A machine-learned model estimated all of the following values to approximate the stated functional; they are not calculations or measurements. Some random noise has been added.

The binding energy (drop in energy from two distant neutral defects to one neutral pair) for the nearest-neighbour pair of the C-on-Ge substitution and one Hf atom in an interstitial position in SiGe, according to ML-estimated HSE06, is about 0.6 eV.
As for SiGe containing Br at a site normally held by Ge and a single B interstitial as nearest neighbours, the complex binding energy (sum of the two neutral formation energies minus that of the neutral pair) with ML-estimated HSE06 comes out at about 3.7 eV.
Using ML-estimated HSE06, we find that the trap binding energy (last interstitial only, all species neutral, positive if trapped) for the O_i defect held at a vacancy decorated with two In on adjacent substitutional sites in silicon is 1.61 eV.
The stepwise interstitial binding energy for Si containing a single Al interstitial attached to the vacancy-centred P2V cluster (remark: all defects neutral), according to ML-estimated HSE06, is 5.8 eV.
For one Au atom in an interstitial position as a nearest neighbour of the Pt_Si substitutional defect in Si (Fd-3m), we find the ML-estimated HSE06 pair stabilization energy (energy saved by combining two neutral defects into a neutral complex) to be 1.4 eV.
Evaluating the pair binding energy (neutral charge states, negative if unbound) for a pair of adjacent defects in Si comprising substitutional Ti and an extra Fe atom between lattice sites with ML-estimated HSE06 gives 1.8 eV.
In the ML-estimated HSE06 description of Si (Fd-3m) with one Na atom in an interstitial position sitting right next to a substitutional Fe atom, the binding energy (drop in energy from two distant neutral defects to one neutral pair) is 1.5 eV.
Checked the ML-estimated HSE06 binding energy (neutral pair relative to its separate neutral parts, positive if bound) for Ba substituting for Ge paired with a single Sc interstitial at nearest-neighbour distance in SiGe and got about 2.92 eV.
For an interstitial Cr atom paired with one Sb atom in place of a host Si atom at nearest-neighbour distance in SiGe (F-43m), the pair stabilization energy (energy saved by combining two neutral defects into a neutral complex) at the ML-estimated HSE06 level of theory is about -0.3 eV.
For the defect-defect binding energy for a defect pair in SiGe (F-43m) with the Zr-on-Si substitution next to Co at a site normally held by Ge (remark: all defects neutral), the ML-estimated HSE06 value is 1.9 eV.
For the nearest-neighbour pair of interstitial Zr and an interstitial N atom in SiGe (F-43m), the pair stabilization energy (energy saved by combining two neutral defects into a neutral complex) expected from ML-estimated HSE06 is 2.19 eV.
If you need the binding energy (cost of moving the two defects far apart, all species neutral) for the 1NN complex of one H atom in an interstitial position with Mn at a site normally held by Si in SiGe, ML-estimated HSE06 gives 2.41 eV.
For the first-neighbour pair formed by a single Al interstitial and an interstitial Zr atom in germanium, ML-estimated HSE06 gives the neutral-state binding energy as 1.41 eV.
When Mg at a site normally held by Si paired with one Fe atom in an interstitial position at nearest-neighbour distance in SiGe, ordered as zinc blende (the real alloy is random) is treated with ML-estimated HSE06, the association energy (energy released on pairing, with all species neutral) is 1.78 eV.
The value we adopt for the ML-estimated HSE06 cluster binding energy (isolated neutral vacancy and dopants minus the neutral cluster) of a cluster of two Se and two Zn substituted next to a vacancy in silicon is 8.9 eV.
Note that the ML-estimated HSE06 pair binding energy (neutral charge states, negative if unbound) for the 1NN complex of interstitial Ni with an interstitial C atom in Si (Fd-3m) is 1.22 eV.
